According to ML-DFT-r2SCAN, Au5PdTa6 (space group Pmmm, No. 47) has an imaginary dielectric function ε_2 (interband only) at 5 eV of 10.1. At the ML-DFT-r2SCAN level, Ca2LaMg2 (space group P4/mbm, No. 127) shows an imaginary dielectric function ε_2 (interband only) at 5 eV of 3.03. At the ML-DFT-r2SCAN level, Mn2NiPd5 (space group I4/mmm, No. 139) shows an imaginary dielectric function ε_2 (interband only) at 5 eV of 5.62. According to ML-DFT-r2SCAN, Ga3Ge2Mg8 (space group Cmmm, No. 65) has an imaginary dielectric function ε_2 (interband only) at 5 eV of 4.19. According to ML-DFT-r2SCAN, CaPtRuSi2 (space group I-4m2, No. 119) has an imaginary dielectric function ε_2 (interband only) at 5 eV of 6.73. At the ML-DFT-r2SCAN level, Al11Ba2Ca5Ni3Zn (space group I4/mcm, No. 140) shows an imaginary dielectric function ε_2 (interband only) at 5 eV of 4.80. According to ML-DFT-r2SCAN, Ba4PdPt (space group C2/m, No. 12) has an imaginary dielectric function ε_2 (interband only) at 5 eV of 3.34. According to ML-DFT-r2SCAN, Ga3MgZn2 (space group P4/mmm, No. 123) has an imaginary dielectric function ε_2 (interband only) at 5 eV of 1.84. According to ML-DFT-r2SCAN, Ca2Pd3SnZn4 (space group P-4m2, No. 115) has an imaginary dielectric function ε_2 (interband only) at 5 eV of 4.70. At the ML-DFT-r2SCAN level, AgAsDy (space group P63/mmc, No. 194) shows an imaginary dielectric function ε_2 (interband only) at 5 eV of 8.7. According to ML-DFT-r2SCAN, CuGePr (space group P4/nmm, No. 129) has an imaginary dielectric function ε_2 (interband only) at 5 eV of 9.7. At the ML-DFT-r2SCAN level, AgSi2Y5 (space group I4/mcm, No. 140) shows an imaginary dielectric function ε_2 (interband only) at 5 eV of 6.74.